Surrogate-model predictions

Crystal & Functional & Separation work [J/m2] \\
\hline
rhombohedral MoB2(10-11) on top of hexagonal Nb3Se4(11-20) & ML-predicted r2SCAN+rVV10 & 1.92 \\